A fitted model's guesses for known or invented materials (not simulated directly)

According to ML-r2SCAN+U, Fe2Pd2O7 (space group No. 12) has a bulk modulus of 135 GPa. At the ML-r2SCAN level, ThB4Pb2C2O16 (space group No. 15) shows a shear modulus of 39 GPa.